Machine-learning estimates for possibly hypothetical materials (not first-principles results)

According to an ML model of a dielectric-dependent hybrid + SOC, the NaNbO3/SrTi0.25Zr0.75O3 heterojunction on a (001) SrTiO3 substrate (remark: this method failed a lab check) has a CBM of SrZr0.75Ti0.25O3 relative to NaNbO3 of 1.19 eV.

According to ML-r2SCAN, quasi-harmonic to first order, orthorhombic neodymium orthoborate (space group Pnma) has a mean linear thermal expansion coefficient at 300 K from r2SCAN of 11.4 10⁻⁶/K.